Estimates, from a fitted model

Columns: ML-estimated band gap [electron volts]; ML-estimated thermal conductivity [W/(m K)]; ML-estimated highest phonon frequency [THz]; ML-estimated average atomic volume [Å³]; ML-estimated bulk modulus K [GPa]
CsPbBr0.59Cl2.41 2.84, 0.38, 4.69, 35, 18.8
As1.97Ca2CdN0.03 1.34, 1.5, 8.28, 25, 51
Na3IO2 (P42/mnm) 2.98, 1.5, 17.0, 19.5, 32.1
Ga2Ge2Te5 0.81, 1.1, 7.32, 29, 32.6
Ni2Os2O7 (Fd-3m, cubic) 0.19, 8, 21.6, 10.3, 208
SrNa2P2O7 (Cmcm, orthorhombic) 6.89, 1.5, 34.9, 13.4, 53
Nd4Te3S4 1.34, 1.8, 8.28, 27, 56
KEr2CuS4 2.10, 1.8, 9.27, 22, 62
K2Hg0.69Zn0.31Se2 (Ibam) 2.43, 0.67, 6.94, 31, 22.0
Ba9Tm2ZnAs4S19 2.48, 0.71, 12.2, 27, 41.8
Ag2Bi7I3O19 2.72, 0.70, 21.1, 16.0, 58
InCuSe0.1S1.9 (I-42d, tetragonal) 1.43, 4.2, 9.94, 21, 66
Tl2AgBi(IBr2)2 2.06, 0.19, 5.05, 34, 20.7
Mg0.82Cd1.18GeO4 4.00, 3.5, 23.9, 12.5, 115
Cs2AgBiBr5.68I0.32 2.19, 0.31, 5.34, 37, 23.0
Dy3AsO7 4.95, 1.9, 25.6, 13.0, 146
Cs5HfP3 1.44, 0.67, 9.66, 38, 17.5
K2Gd2Sb2S9 1.97, 1.0, 11.4, 26, 30.5
Si2Te3O10 4.62, 3.4, 28.6, 13.7, 43.6
AlSb0.93As0.07 1.62, 23, 10.3, 28, 58
Cu2.9Li0.1NO0.396 1.58, 3.5, 21.1, 12.2, 113
Si2Ru 0.83, 17, 14.6, 13.8, 199
BaSmCsS3 3.43, 1.3, 7.85, 31, 38.7
SrLiP 2.10, 3.5, 11.6, 22, 46.4
SmGa(BiTe4)2 0.26, 0.52, 5.65, 32, 36.0
Ga0.98In0.02P 2.26, 45, 11.3, 20, 85
ZnSc2O4 5.06, 9, 19.9, 11.8, 173
Bi0.4Sb1.6O3 2.88, 1.3, 21.2, 16.4, 42.8
Ge2SH6 (Pbcn) 4.96, 4.4, 75.9, 14.8, 8.0
La6Mg6Zn2S9O8 3.62, 2.1, 16.7, 17.5, 87
Zn0.54Mg0.46Tm2O4 5.15, 2.8, 20.6, 13.0, 151
BiRhO3 (C2/c, monoclinic) 1.10, 4.2, 18.8, 12.4, 159